Within ML-r²SCAN, TiVN₃ in Pnma is found to have an electron-phonon resistivity at 300 K of 75 μΩ·cm.

Within ML-r²SCAN, Sc₄In₃GaSi₄ in P-62m is found to have an electron-phonon resistivity at 300 K of 41.5 μΩ·cm.

Within ML-r²SCAN, LiCuAs in P6₃mc is found to have an electron-phonon resistivity at 300 K of 22.8 μΩ·cm.

Ca₄Cd₃Rh in Pm-3m was studied in ML-PBEsol + SOC, where its electron-phonon resistivity at 300 K equals 15.8 μΩ·cm.